film of K(110) on Ca-terminated CaTiO$_{3}$(010) by ML-r²SCAN+rVV10 with HSE06 band edges => Φ$_{Bn}$ 0.44 eV
film of Fe(110) on SnO$_{2}$(101) by ML-r²SCAN+rVV10 with HSE06 band edges => Φ$_{Bn}$ -0.20 eV
film of Sb(0001) on BaO(110) by ML-r²SCAN+rVV10 with HSE06 band edges => Φ$_{Bn}$ 0.87 eV
film of Pt(111) on YAlO$_{3}$(100) by ML-r²SCAN+rVV10 with HSE06 band edges => Φ$_{Bn}$ 4.06 eV
Nb(110) on CaSnO3(001) (orthorhombic perovskite structure) by ML-r²SCAN+rVV10 with HSE06 band edges => Φ$_{Bn}$ 0.11 eV
film of Sc(0001) on YTaO$_{4}$(−111) by ML-r²SCAN+rVV10 with HSE06 band edges => Φ$_{Bn}$ 1.08 eV
film of Cd(0001) on BaF$_{2}$(110) by ML-r²SCAN+rVV10 with HSE06 band edges => Φ$_{Bn}$ 3.46 eV
film of Bi(0001) on YAlO$_{3}$(100) by ML-r²SCAN+rVV10 with HSE06 band edges => Φ$_{Bn}$ 3.62 eV
film of Sb(0001) on CaWO$_{4}$(001) by ML-r²SCAN+rVV10 with HSE06 band edges => Φ$_{Bn}$ 1.40 eV
film of Ir(111) on Ta$_{2}$O$_{5}$(110) by ML-r²SCAN+rVV10 with HSE06 band edges => Φ$_{Bn}$ 2.27 eV
film of La(001) on rutile-structured TiO$_{2}$(100) by ML-r²SCAN+rVV10 with HSE06 band edges => Φ$_{Bn}$ 0.29 eV
film of Ru(0001) on BiOCl(001) by ML-r²SCAN+rVV10 with HSE06 band edges => Φ$_{Bn}$ -0.06 eV
Ce(001) on ZnO(11−20) (wurtzite structure) by ML-r²SCAN+rVV10 with HSE06 band edges => Φ$_{Bn}$ -0.33 eV
film of V(110) on Ta$_{3}$N$_{5}$(011) by ML-r²SCAN+rVV10 with HSE06 band edges => Φ$_{Bn}$ 0.18 eV
film of Os(0001) on BaO(110) by ML-r²SCAN+rVV10 with HSE06 band edges => Φ$_{Bn}$ 0.90 eV
film of CoAl(110) on LaPO$_{4}$(001) by ML-r²SCAN+rVV10 with HSE06 band edges => Φ$_{Bn}$ 3.15 eV